CdZn<sub>4</sub>S<sub>5</sub> in P3m1, cadmium vacancy defect by ML-r2SCAN with HSE06 band edges (remark: further charges may be stable) => transition level above valence band (0/-1) 0.8 eV
takedaite (calcium orthoborate), beryllium incorporated on the boron sublattice by ML-HSE06 hybrid DFT (remark: further charges may be stable) => transition level above valence band (0/-1) 1.1 eV